ML-HSE06 with spin–orbit coupling gives GaAs0.1875Sb0.8125/Ge on In0.875Al0.125P(001) (remark: this method failed a lab check) a ΔE_v (GaAs₀.₁₈₇₅Sb₀.₈₁₂₅ relative to Ge) of 0.08 eV.
ML-r2SCAN meta-GGA predicts that NbPPd (Pnma, #62) has a formation energy from the elements of -0.81 eV per atom.